Surrogate-model predictions

estimated HSE06 gives substitutional Te on the O site paired with a Be interstitial defect (Te_O–Be_i) in antiferrodistortive strontium titanate a binding energy (positive if they attract) (Te_O(+6) + Be_i(+2) → Te_O–Be_i(+8)) of -0.38 eV. surrogate HSE06 gives interstitial Co next to interstitial H in C [Fd-3m] a binding energy (positive if they attract) (Co_i(+1) + H_i(0) → Co_i–H_i(+1)) of 0.78 eV. ML-HSE06 gives substitutional P on the S site paired with interstitial S (P_S–S_i) in tungstenite (tungsten disulfide) [P63/mmc, hexagonal] a binding energy (positive if they attract) (P_S(0) + S_i(0) + h⁺ → P_S–S_i(+1)) of 0.83 eV. estimated HSE06 gives B on Ga's site next to W on Ga's site in wurtzite GaN [P63mc] a binding energy (positive if they attract) (B_Ga(0) + W_Ga(+2) → B_Ga–W_Ga(+2)) of 0.28 eV.